Estimated by a model fitted to DFT

Formula; Symmetry; System; Functional; Eb for neutral pair from neutral constituents (positive = bound) [eV]
bixbyite In2O3; Ia-3; Sr–Sr complex (Sr_{In}–Sr_{In}); ML-predicted HSE06 hybrid DFT; 0.67